Neither calculated nor measured, every value below is a machine-learned model's estimate of what the named method would find. Some random noise has been added.

Estimated interfacial work of separation for the Rh(111)/rutile-type IrO2(110) stack with P impurities at 1.2e15 cm⁻² between the layers (remark: not checked against measurements) (surrogate r2SCAN): 1.9 J/m².
Turning to the interface between Ta(110) and BaO-ended cubic perovskite-type BaTiO3(001) containing Mg at an areal density of 5.3 nm^-2 (remark: this method failed a lab check: a work of adhesion's change between two substrates), the surrogate r2SCAN+rVV10 relaxed separation work (lower of the values for leaving the impurity on the film or on the substrate) amounts to 1.46 J/m².
The surrogate r2SCAN result for the relaxed work of adhesion of a layer of Ru(0001) on a substrate of Si3N4(10-10) (β-silicon nitride structure) with 4.5 Mg atoms per square nanometre sandwiched between them (remark: not checked against measurements) is 3.0 J/m².
The surrogate r2SCAN prediction for the relaxed adhesion energy (work per area to split the interface, minimized over which surface keeps the impurity) of the Mo(110)/BaO-ended BaTiO3(001) (cubic perovskite structure) stack with B at 9.5 atoms per nm² between the layers (remark: not checked against measurements) is 1.2 J/m2.
The relaxed adhesion energy (work per area to split the interface, minimized over which surface keeps the impurity) that surrogate r2SCAN+rVV10 assigns to a film of TiN(001) on baddeleyite-type ZrO2(-111) with O impurities at 1.1e15 cm⁻² at the interface (remark: this method failed a lab check: a work of adhesion's change between two substrates) is 0.4 J/m².
Modelling Sr2TiO4(001) (K2NiF4 structure) coated with CuZn(110), with a sheet density of 1.3e15 Cl atoms per cm² at the boundary (remark: this method failed a lab check: a work of adhesion's change between two substrates) with surrogate r2SCAN+rVV10, one finds that the separation energy per unit area (after relaxation, impurity kept on the side that minimizes the energy) is about 0.7 J/m².
With exchange and correlation described by surrogate r2SCAN, the relaxed separation work for the interface between Ag(111) and MoO2(-101) (tugarinovite structure) containing F at a coverage of 0.87 ML (remark: not checked against measurements) is 1.0 J/m².
At the surrogate r2SCAN level, the work of separation (relaxed, with the impurity staying on whichever surface gives the lower energy) for WB(112) (α-MoB structure) coated with Au(001), with 3/4 ML of F at the boundary (remark: not checked against measurements) is 0.3 J/m².
For an interface holding Al at 8.8 atoms per nm² between Sc(0001) and ζ-Fe2N-type W2C(111) (remark: this method has passed no lab check, and failed one on pairs that react), the surrogate r2SCAN+rVV10 relaxed work of adhesion is 3.6 J/m2.
The value we adopt for the surrogate r2SCAN relaxed separation work of the interface between Tl(0001) and V-ended VB2(0001) (aluminium diboride structure) containing a sheet density of 8.6e14 C atoms per cm² (remark: not checked against measurements) is about 1.3 J/m2.
Density functional theory with surrogate r2SCAN+rVV10 puts the work of separation after relaxation for Mg(0001) on B-ended VB2(0001) (aluminium diboride structure) with 5.0e14 Cl atoms per square centimetre between them (remark: this method has passed no lab check, and failed one on pairs that react) at 2.21 J/m².
Within the surrogate r2SCAN+rVV10 approximation, the relaxed film-substrate work of separation for a layer of Al(111) on a substrate of TaN(11-20) (ε-TaN structure) with 1.0e15 O atoms per square centimetre sandwiched between them (remark: this method has passed no lab check, and failed one on pairs that react) takes the value 1.84 J/m².
Within surrogate r2SCAN+rVV10, the work of separation (relaxed, with the impurity staying on whichever surface gives the lower energy) for rhombohedral perovskite-type LaAlO3(10-14) covered first with 3/4 ML of Mn and then with Ru(0001) (remark: this method failed a lab check: a work of adhesion's change between two substrates) comes to 2.6 J/m2.
The entry for SiO2(0001) (quartz structure) coated with TiN(001), with 12.6 atoms of P per square nanometre at the boundary (remark: this method failed a lab check: a work of adhesion's change between two substrates) records the surrogate r2SCAN+rVV10 work of separation (relaxed, with the impurity staying on whichever surface gives the lower energy) as 0.2 J/m2.
